compound	symmetry	theory	remark	result
(100)-oriented Hf3Ga5 surface	P-4m2, tetragonal	ML-r²SCAN	-	DFT-r2SCAN adsorption energy of atomic fluorine -2.26 eV
SrV3HSe4	Pmmn, orthorhombic	ML-HSE06	-	estimated Eg 1.66 eV
(TiO2)0.687(Nb2O5)0.172(La2O3)0.055(ZrO2)0.086 glass	-	ML-r2SCAN+rVV10	a learned potential made the glass	density ρ 4.54 g/cm³
MoSc/amorphous HfSiO4 interface	-	ML-r²SCAN	a learned potential made the glass	ideal work of separation with unrelaxed surfaces 2.98 J/m²